DyPS4 in P-1, at 300 K by ML-r2SCAN+rVV10 → isotopically pure lattice thermal conductivity 2.27 W/(m K)